Machine-learning estimates, not calculations

crystal & symmetry & system & theory & remark & result \\
\hline
monoclinic HfO2 & - & Al_Hf-Ni_i complex & ML-estimated HSE06 & shallow levels aren't counted & position of the +2/+1 level above the VBM 1.54 eV \\
rutile TiO2 & - & 1NN complex of an extra Co atom between lattice sites with an interstitial Ni atom & surrogate HSE06 & shallow levels aren't counted & transition level above valence band (+3/+2) 2.23 eV \\
β-Ga2O3 & - & N_O substitution next to a Mn atom at an interstitial site & ML-estimated HSE06 & shallow levels aren't counted & energy of the +2/+1 transition above the valence band top 2.14 eV \\
α-quartz SiO2 & P3221 & Te in place of one O atom beside substitutional B on the Si sublattice & surrogate HSE06 & shallow levels aren't counted & +3/+1 level relative to the VBM 0.59 eV \\
cubic Sc2O3 & - & vacant O site beside substitutional Y on the Sc sublattice & surrogate HSE06 & shallow levels aren't counted & transition level above valence band (-1/-2) 5.63 eV \\
4H-SiC & - & Ge in place of one C atom paired with interstitial O & ML-predicted HSE06 & shallow levels aren't counted & ε(+1/0) above the valence band maximum 0.78 eV \\
wurtzite AlN & - & Sn_Al substitution beside Fe at an Al site & ML-HSE06 & shallow levels aren't counted & position of the 0/-2 level above the VBM 4.9 eV \\
monoclinic ZrO2 & - & substitutional Ba on the Zr sublattice paired with La replacing a Zr atom & ML-HSE06 & shallow levels aren't counted & 0/-1 level relative to the VBM 0.89 eV \\
2H-WS2 & P63/mmc & fluorine on the sulfur site next to tantalum in place of one tungsten atom & ML-estimated HSE06 & shallow levels aren't counted & 0/-1 level, VBM-referenced 1.22 eV \\
zircon, ZrSiO4 & - & Nb_Si-O_i pair & ML-predicted HSE06 & shallow levels aren't counted & transition level above valence band (+2/+1) 0.45 eV \\
Hf0.5Zr0.5O2 in hafnia's polar orthorhombic form, with Hf and Zr in alternate (001) planes & - & substitutional C on the Zr site as a nearest neighbour of the Be-on-Hf substitution & ML-predicted HSE06 & shallow levels aren't counted & 0/-2 level relative to the VBM 1.62 eV \\
wurtzite ZnO & - & 1NN complex of substitutional Re on the Zn site with the Sc_Zn substitutional defect & ML-predicted HSE06 & shallow levels aren't counted & thermodynamic charge transition level (+4/+3) from the valence band 0.66 eV \\
bixbyite In2O3 & - & Fe at an interstitial site in the first coordination shell of interstitial Fe & ML-HSE06 & shallow levels aren't counted & +4/+3 charge-state transition energy above the VBM 1.28 eV \\
germanium & - & complex of Bi substituting for Ge and a K interstitial & ML-predicted HSE06 & shallow levels aren't counted & +2/0 thermodynamic level (from VBM) 0.62 eV \\
cuprite Cu2O & - & substitutional K on the Cu site directly beside a single Ga atom replacing Cu & ML-estimated HSE06 & shallow levels aren't counted & position of the +2/+1 level above the VBM 0.68 eV \\
α-Al2O3 & - & first-neighbour pair formed by the Cu_i defect and one As atom in place of a host O atom & ML-HSE06 & shallow levels aren't counted & transition level above valence band (0/-2) 7.46 eV \\
rhombohedral LaAlO3 & - & first-neighbour pair formed by one Zn atom in place of a host La atom and substitutional Zr on the La site & ML-estimated HSE06 & shallow levels aren't counted & +1/0 level, VBM-referenced 0.48 eV \\
wurtzite GaN & P63mc & Cd on Ga's site next to interstitial K & surrogate HSE06 & shallow levels aren't counted & +1/0 level, VBM-referenced 0.05 eV \\
hexagonal La2O3 & P-3m1 & Y-on-La substitution adjacent to Cl substituting for O & ML-estimated HSE06 & shallow levels aren't counted & location of ε(+1/0) above the valence band edge 4.92 eV \\
zinc-blende InP & - & As on In's site next to Zn on In's site & ML-estimated HSE06 & shallow levels aren't counted & E(+1/0) − E_VBM 0.89 eV \\
fluorite CaF2 & - & Li substituting for Ca and a single Ge atom replacing Ca on neighbouring sites & ML-HSE06 & shallow levels aren't counted & thermodynamic charge transition level (+2/+1) from the valence band 0.78 eV \\
β-Si3N4 & P63/m & Ca on Si's site next to P on Si's site & ML-HSE06 & shallow levels aren't counted & 0/-1 thermodynamic level (from VBM) 1.34 eV \\
hafnon (HfSiO4) & - & Nb on Hf's site next to Si on Hf's site & surrogate HSE06 & shallow levels aren't counted & transition level above valence band (+2/+1) 0.29 eV \\
zinc-blende AlAs & - & Ag on the Al sublattice as a nearest neighbour of Cu occupying one Al site & ML-HSE06 & shallow levels aren't counted & E(+1/0) − E_VBM 0.11 eV \\
periclase (MgO) & - & Cl substituting for O directly beside a single Mg vacancy & ML-estimated HSE06 & shallow levels aren't counted & +1/0 thermodynamic level (from VBM) 0.72 eV \\
silicon & - & N on Si's site next to interstitial Cr & surrogate HSE06 & shallow levels aren't counted & +1/0 level relative to the VBM 0.23 eV \\
cubic CeO2 & - & 1NN complex of a single Sc atom replacing Ce with Zr occupying one Ce site & surrogate HSE06 & shallow levels aren't counted & +2/+1 level, VBM-referenced 0.69 eV \\
InGaZnO4 & P2/m & Ti at a Zn site paired with an O vacancy, an ordered alloy & ML-estimated HSE06 & shallow levels aren't counted & ε(+4/+2) referenced to the valence band edge 2.04 eV \\
zinc-blende ZnS & F-43m & one In atom in place of a host Zn atom directly beside a single Cl atom replacing S & ML-HSE06 & shallow levels aren't counted & transition level above valence band (+1/0) 3.02 eV \\
bixbyite Y2O3 & - & H at an interstitial site with Cl occupying one O site as its nearest neighbour & ML-HSE06 & shallow levels aren't counted & transition level above valence band (-1/-2) 5.57 eV \\
α-quartz GeO2 & P3121 & Ga_Ge-Zn_Ge complex & ML-HSE06 & shallow levels aren't counted & transition level above valence band (-1/-2) 2.85 eV \\
BN & F-43m & Ga_B-Co_i pair & surrogate HSE06 & shallow levels aren't counted & +2/+1 thermodynamic level (from VBM) 1.73 eV \\